Calculated results with some random noise added

When tungsten on the hafnium site beside a strontium atom occupying a hafnium site in monoclinic HfO2 is calculated with approximate HSE06, the reaction energy gain for Sr_Hf(-2) + W_Hf(-1) → Sr_Hf–W_Hf(-3) is -1.05 eV.